Surrogate-model predictions

With estimated r2SCAN+rVV10, we obtain for Fd-3m YPt2 (100) grown on I4/mcm Ba3TiS5 (001) (remark: this method failed a lab check: work of separation) an interfacial work of separation of 1.2 J/m².

Calculations on Ba(110) on HfSiO4(101) (zircon structure) with estimated r2SCAN+rVV10 (remark: this method failed a lab check: a work of adhesion's change between two substrates) yield an interfacial work of separation of 1.4 J/m².

Calculations on Pm-3m SrTiO3 (100) grown on C2/m Al2O3 (100) with estimated r2SCAN+rVV10 yield an interfacial work of separation of 0.8 J/m².

With estimated r2SCAN+rVV10, we obtain for I41md NbAs (103) grown on P63/mcm Ti5Si3 (10-10) an interfacial work of separation of 3.4 J/m².

With estimated r2SCAN+rVV10, we obtain for Zn(0001) on Ti-ended Ti2SC(0001) (211 MAX structure) (remark: this method has passed no lab check, and failed one on pairs that react) an interfacial work of separation of 3.3 J/m².

Calculations on Pa-3 PdAs2 (110) grown on Fd-3m Bi2Ru2O7 (110) with estimated r2SCAN+rVV10 yield an interfacial work of separation of 1.3 J/m².

With estimated r2SCAN+rVV10, we obtain for R-3c CaCO3 (10-11) grown on C2/c Nb2O5 (100) an interfacial work of separation of 1 J/m².

Calculations on R-3m SrZrN2 (10-14) grown on Pnma Sr3SiO (100) with estimated r2SCAN+rVV10 yield an interfacial work of separation of 0.8 J/m².

Calculations on P213 CoSi (110) grown on I-42d AgAlTe2 (103) with estimated r2SCAN+rVV10 (remark: this method failed a lab check: work of separation) yield an interfacial work of separation of 1.2 J/m².

Calculations on Fm-3m InTe (110) grown on I41/amd TiO2 (101) with estimated r2SCAN+rVV10 (remark: this method failed a lab check: work of separation) yield an interfacial work of separation of 0.4 J/m².

With estimated r2SCAN+rVV10, we obtain for P6/mmm MgB2(10-11) on Pm-3m PrCd(110) an interfacial work of separation of 2.1 J/m².

With estimated r2SCAN+rVV10, we obtain for P63/mmc Er(0001) on P-3m1 Pr2O2S(01-11) (remark: this method failed a lab check: work of separation) an interfacial work of separation of 1.4 J/m².